ML estimates for materials that may not exist (not simulated directly).

ML-r2SCAN+D3 gives a-Ge0.08Sb0.17Te0.36Se0.39 (remark: a learned potential made the glass) a predicted band gap (tail states excluded) of 1.15 eV.
ML-DFT-r2SCAN gives amorphous Si89Sc6Y5 oxynitride with 18% N (remark: a learned potential made the glass) a predicted band gap (tail states included) of 3.63 eV.
ML-DFT-HSE06 predicts that a-SiAlOxNy (Si:Al = 91:9, O:N = 94:6) (remark: a learned potential made the glass) has a predicted band gap (tail states included) of 5.56 eV.
ML-r2SCAN+D3 predicts that a-Ge0.31Te0.05Se0.27S0.37 (remark: a learned potential made the glass) has a predicted band gap (tail states excluded) of 1.87 eV.